Estimated by a model fitted to DFT

Calculations on I4/mcm Pt3Ge(112) on Fm-3m Co2FeSi(110) with estimated r2SCAN+rVV10 yield a work of interfacial separation of 3.8 J m-2.
Calculations on Pm-3m MgPd(100) on R-3m Bi2Te2Se(0001) with estimated r2SCAN+rVV10 (remark: this method failed a lab check: work of separation) yield a work of interfacial separation of 1.2 J m-2.
With estimated r2SCAN+rVV10, we obtain for P4/nmm zirconium silicon selenide (001) on P4/nmm strontium hydride chloride (001) (remark: this method failed a lab check: work of separation) a work of interfacial separation of 0.2 J m-2.
With estimated r2SCAN+rVV10, we obtain for Fm-3m diiridium phosphide (100) on Fm-3m gold(111) a work of interfacial separation of 3.1 J m-2.
Calculations on Pm-3m cesium lead bromide (100) on P3121 barium zincate (01-12) with estimated r2SCAN+rVV10 yield a work of interfacial separation of 1 J m-2.
With estimated r2SCAN+rVV10, we obtain for Pm-3m HoTl(111) on P63/mmc dihafnium sulfide (0001) a work of interfacial separation of 2.7 J m-2.
Calculations on P-3m1 discandium carbide (0001) on I4/mmm molybdenum disilicide (101) with estimated r2SCAN+rVV10 yield a work of interfacial separation of 3.5 J m-2.
With estimated r2SCAN+rVV10, we obtain for the palladium(111)–lithium chloride (110) interface (remark: this method failed a lab check: a work of adhesion's change between two substrates) a work of separation (WoS) of 0.7 J m-2.
Calculations on Pbcn W2C(010) on P21/m MoTe2(001) with estimated r2SCAN+rVV10 yield a work of interfacial separation of 1.7 J m-2.
Calculations on P4/mmm CoPt(001) on R-3m KLaO2(10-14) with estimated r2SCAN+rVV10 (remark: this method failed a lab check: work of separation) yield a work of interfacial separation of 0.9 J m-2.
Calculations on P4mm barium titanate (210) on P63mc cadmium sulfide (11-20) with estimated r2SCAN+rVV10 yield a work of interfacial separation of 0.6 J m-2.
Calculations on P63/mmc Ti2InN(0001) on Cmcm VB(010) with estimated r2SCAN+rVV10 yield a work of interfacial separation of 5.7 J m-2.
With estimated r2SCAN+rVV10, we obtain for P63/mmc Ti2AlN(0001) on Fm-3m Co2FeAl(111) a work of interfacial separation of 4.9 J m-2.
Calculations on Fddd Sc2Se3(001) on Pm-3m TlBr(110) with estimated r2SCAN+rVV10 yield a work of interfacial separation of 0.7 J m-2.
With estimated r2SCAN+rVV10, we obtain for P63/mmc Ru2B3(10-12) on P42/mnm manganese dioxide (100) (remark: this method failed a lab check: work of separation) a work of interfacial separation of 2.7 J m-2.
Calculations on Pbcn FeAl3Si2(001) on P63/mmc niobium diselenide (0001) with estimated r2SCAN+rVV10 yield a work of interfacial separation of 1.5 J m-2.
Calculations on Fm-3m copper(110) on Pm-3m cesium lead bromide (110) with estimated r2SCAN+rVV10 (remark: this method failed a lab check: work of separation) yield a work of interfacial separation of 0.7 J m-2.
Calculations on R-3m LiPb(01-12) on Cmcm magnesium dititanate (001) with estimated r2SCAN+rVV10 (remark: this method failed a lab check: work of separation) yield a work of interfacial separation of 1 J m-2.
With estimated r2SCAN+rVV10, we obtain for Pm-3m SrHg(100) on P42/n Zr3Si(100) a work of interfacial separation of 2.3 J m-2.
Calculations on Pnnm iron diselenide (101) on R3m barium titanate (11-20) with estimated r2SCAN+rVV10 yield a work of interfacial separation of 0.8 J m-2.
With estimated r2SCAN+rVV10, we obtain for Cmcm YGe(010) on P42/mnm ruthenium dioxide (101) a work of interfacial separation of 3 J m-2.
With estimated r2SCAN+rVV10, we obtain for Fm-3m Au(110) on Fm-3m La(100) a work of interfacial separation of 3.5 J m-2.
With estimated r2SCAN+rVV10, we obtain for P4/mmm TaRu(101) on P3121 germanium dioxide (10-11) (remark: this method failed a lab check: work of separation) a work of interfacial separation of 2.8 J m-2.
With estimated r2SCAN+rVV10, we obtain for Pnma PtSi(011) on P-3m1 AgScSe2(0001) (remark: this method failed a lab check: work of separation) a work of interfacial separation of 1.3 J m-2.
With estimated r2SCAN+rVV10, we obtain for Ir(001) on Ca-ended CaSnO3(010) (orthorhombic perovskite structure) (remark: this method failed a lab check: a work of adhesion's change between two substrates) a work of separation (WoS) of 1.4 J m-2.
With estimated r2SCAN+rVV10, we obtain for P63mc molybdenum mononitride (10-10) on C2/m Ni3Sn4(001) a work of interfacial separation of 2.2 J m-2.
Calculations on Fd-3m Ge(110) on Fd-3m Gd2Ti2O7(110) with estimated r2SCAN+rVV10 yield a work of interfacial separation of 0.8 J m-2.
With estimated r2SCAN+rVV10, we obtain for P63/mmc magnesium(10-10) on R-3 chromium tribromide (0001) (remark: this method failed a lab check: work of separation) a work of interfacial separation of 0.3 J m-2.
With estimated r2SCAN+rVV10, we obtain for Cmcm HfGe2(010) on P63/mmc Be(0001) a work of interfacial separation of 2.8 J m-2.
With estimated r2SCAN+rVV10, we obtain for Fm-3m ScSe(100) on F-43m ZnSe(100) (remark: this method failed a lab check: work of separation) a work of interfacial separation of 1.1 J m-2.
With estimated r2SCAN+rVV10, we obtain for CuZn(110) on TiAl-ended Ti3AlC(111) (antiperovskite structure) (remark: this method has passed no lab check, and failed one on pairs that react) a work of separation (WoS) of 3.4 J m-2.
With estimated r2SCAN+rVV10, we obtain for P63/mcm Hf5Ge3(10-10) on F-43m SiGe(110) (remark: this method failed a lab check: work of separation) a work of interfacial separation of 3.3 J m-2.